Machine-learning estimates, not calculations

We ran surrogate r2SCAN+rVV10 on a Rh(001) coating on Ta₃N₅(011) (remark: this method failed its lab check) and found that its work of separation is 2.6 J/m2. When the orthorhombic SiSe₂(110)/cubic Si(100) interface is calculated with surrogate r2SCAN+rVV10, the work of separation is 0.4 J/m2. When the orthorhombic GeS(100)/rhombohedral LiNbO₃(112̄0) interface is calculated with surrogate r2SCAN+rVV10, the work of separation is 0.3 J/m2. When the tetragonal Sr₂TiO₄(001)/orthorhombic La₃TaO₇(100) interface is calculated with surrogate r2SCAN+rVV10, the work of separation is 0.9 J/m2. When Fd-3m LaRh2(100) on R-3m Sb2Te3(0001) is calculated with surrogate r2SCAN+rVV10 (remark: this method failed a lab check: work of separation), the work of separation is 1.8 J/m2. When the orthorhombic Mo₂C(010)/MAX-phase Ti₂GaN(0001) interface is calculated with surrogate r2SCAN+rVV10, the work of separation is 5.1 J/m2. We ran surrogate r2SCAN+rVV10 on the tetragonal Ba₂ZnN₂(101)/tetragonal BaS₃(100) interface and found that its work of separation is 0.7 J/m2. We ran surrogate r2SCAN+rVV10 on the cubic Laves phase PrMg₂(110)/orthorhombic ScAlN₂(110) [wurtzite (10-10)] interface (remark: this method failed a lab check: work of separation) and found that its work of separation is 2 J/m2.